| crystal | space group | case | theory | remark | result |
|---|---|---|---|---|---|
| (001)-oriented triclinic BaV₂(As₂O₇)₂ surface | P1̄ | from the bulk band edges | ML-hybrid DFT (HSE06) | - | ionization potential 7.49 eV |
| P4/nmm ZrSiS(001) on Pnma Ba3SiO(010) | - | - | ML-r2SCAN+rVV10 with HSE06 band edges | this method failed a lab check | n-SBH 0.70 eV |
| Mg2CdZn2S5 | Imm2 | (100) surface, from the bulk band edges | ML-hybrid DFT (HSE06) | - | ionization potential 6.77 eV |
| monoclinic K₂PbSnI₂Cl₄ | P2₁/c | - | ML-r2SCAN+rVV10 | - | me* 0.45 m_e |
| monoclinic Li₃AuN₁₃ | P2/m | - | ML-r2SCAN+rVV10 | - | E_f 0.06 eV per atom |
| O-terminated diamond(111)–MgIr₂ interface | - | - | ML-r2SCAN with HSE06 band edges | this method failed a lab check | n-SBH 4.13 eV |
| solid solution of potassium in molybdenum at a temperature of 600 K | - | - | ML-DFT (r2SCAN) | - | intergranular segregation free energy -2.28 eV |
| monoclinic CaAsTiTaO₄N₂ | P2₁ | - | ML-hybrid DFT (HSE06) | without LO-TO splitting | highest phonon wavenumber at q = 0 (without LO–TO splitting) 1002 cm-1 |
| CdSe(0001̄)–Hf₂Ga₃ interface | - | - | ML-DFT (r2SCAN) | - | interfacial energy 0.22 J m-2 |
| body-centered cubic tantalum | - | Ti as a dilute alloying solute | ML-DFT (r2SCAN) | - | ΔH_sol (elemental solute reference) 0.30 eV |
| Sc4Hf5N10 | C2/m | (110) surface | ML-DFT (r2SCAN) | - | E_vac − EF 2.49 eV |
| diamond(110)–CrP₂ interface | - | - | ML-DFT (r2SCAN) | - | interfacial energy 4.10 J m-2 |